Estimated by a model fitted to DFT

Pm-3m PrHg(110) on F-43m ThNiSn(110)
functional: surrogate r2SCAN+rVV10
remark: this method failed a lab check: work of separation
work of interfacial separation: 1.99 J/m2

I41/amd Zr9S2(001) on P63/mmc Os(0001)
functional: surrogate r2SCAN+rVV10
work of interfacial separation: 4.67 J/m2

rhombohedral MoB2(10-14)/fcc Pd(100) junction
functional: surrogate r2SCAN+rVV10
work of interfacial separation: 4.13 J/m2

tetragonal YSi2(103)/monoclinic AlNbO4(001) junction
functional: surrogate r2SCAN+rVV10
remark: this method failed a lab check: work of separation
work of interfacial separation: 0.5 J/m2

α-Ti3SiC2(0001)/L12 VRh3(110) junction
functional: surrogate r2SCAN+rVV10
work of interfacial separation: 5.41 J/m2

cubic YP(100)/trigonal Pr2O2Se(01-11) junction
functional: surrogate r2SCAN+rVV10
remark: this method failed a lab check: work of separation
work of interfacial separation: 1.14 J/m2

Pd(111) bonded to YB-terminated YB2(11−21) (aluminium diboride structure)
functional: surrogate r2SCAN+rVV10
remark: this method has passed no lab check, and failed one on pairs that react
work of separation (WoS): 4.14 J/m2

P6/mmm CoSn(20-21) on Pmc21 AlInN2(110) [wurtzite (10-10)]
functional: surrogate r2SCAN+rVV10
remark: this method failed a lab check: work of separation
work of interfacial separation: 1.74 J/m2

rhombohedral ZnSnF6(11-20)/rhombohedral ZnPdF6(0001) junction
functional: surrogate r2SCAN+rVV10
work of interfacial separation: 0.19 J/m2

cubic TiRu(100)/orthorhombic FeAl3Si2(100) junction
functional: surrogate r2SCAN+rVV10
work of interfacial separation: 4.89 J/m2

tetragonal YPO4(100)/cubic Rb2SnCl6(111) junction
functional: surrogate r2SCAN+rVV10
work of interfacial separation: 0.57 J/m2

fcc Pb(111)/orthorhombic CaCl2(100) junction
functional: surrogate r2SCAN+rVV10
remark: this method failed a lab check: work of separation
work of interfacial separation: 0.17 J/m2